Estimated by a model fitted to DFT

Task: estimate the ML-estimated HSE06 result for the Ti-on-Hf substitution with the Cr_i defect as its nearest neighbour in monoclinic HfO2 (remark: shallow levels aren't counted).
Answer: -1/-2 level relative to the VBM 5.11 eV